Calculated results with some random noise added

Q: What does approximate HSE06 give for Y on Al's site next to Zn on Al's site in alpha-Al2O3 (space group R-3c)?
A: The pair binding energy at total charge -1 is -0.19 eV.

Task: estimate the approximate HSE06 result for the nearest-neighbour configuration of Ba on the Hf sublattice and In at a site normally held by Hf in monoclinic HfO2 (remark: the host may rearrange around Ba_Hf–In_Hf(0); the host may rearrange around Ba_Hf(+1); a lower state of Ba_Hf(+1) may be missing).
Answer: reaction energy gain for Ba_Hf(+1) + In_Hf(-1) → Ba_Hf–In_Hf(0) 0.88 eV

Task: estimate the approximate HSE06 result for a complex of germanium at a gallium site and substitutional manganese on the gallium sublattice in wurtzite GaN.
Answer: binding energy (attraction positive) for Ge_Ga(+1) + Mn_Ga(0) → Ge_Ga–Mn_Ga(+1) 0.3 eV